ML-r²SCAN predicts that the (310) surface plane of Ta2CuGe3 (#8) has a surface energy σ of 1.45 J m-2.
ML-r²SCAN predicts that the (100) surface plane of ZnAl2 (#139) has a surface energy σ of 0.97 J m-2.